# Surrogate-model predictions for known or invented materials (not calculations)

- (011̄3)-oriented ordered Zr₁.₅Hf₀.₅C surface (P3̄m1): ML-DFT-PBEsol work function 3.58 eV
- 4H-SiC with a Ga₀.₈Tb₀.₂O₁.₂₉N₀.₁₄ overlayer: ML-r2SCAN with hybrid band edges (remark: a learned potential made the glass; this method failed a lab check; 4f levels left out) electron barrier -0.70 eV